Estimated by a model fitted to DFT

film of cubic ScS(100) on orthorhombic HfSi2(021); ML-predicted r2SCAN+rVV10; work of separation 1.3 J/m²
Sc(0001)/B-terminated TiB2(0001) (aluminium diboride structure) interface; ML-predicted r2SCAN+rVV10 (remark: this method has passed no lab check, and failed one on pairs that react); work of separation 6.08 J/m²
film of C15 ScNi2(100) on C15 YNi2(100); ML-predicted r2SCAN+rVV10; work of separation 4.34 J/m²
Fm-3m Pb(100) on P4/mmm BaNb4O6(001); ML-predicted r2SCAN+rVV10; work of separation 0.76 J/m²